A fitted model's guesses for known or invented materials.

## SrAlSb (P-6m2)
ML-r²SCAN results
G-modulus: 26 GPa

## CoVRu2O7 (Imma)
ML-r²SCAN results
G-modulus: 97 GPa

## Sm(SH)3 (P6_3/m)
ML-r²SCAN+rVV10 results
G-modulus: 16 GPa

## AgRh5Se8 (F-43m)
ML-r²SCAN results
G-modulus: 23 GPa

## KNaLa2TiVO8 (P4mm)
ML-r²SCAN results
G-modulus: 51 GPa

## Pu3Zn6TcB (C2/m)
ML-r²SCAN results
G-modulus: 43 GPa

## MnTl2V2F12 (Fm-3m)
ML-r²SCAN+U+rVV10 results
G-modulus: 16 GPa

## Cd6(NO3)(OH)7F4 (P2_1)
ML-r²SCAN+rVV10 results
G-modulus: 20 GPa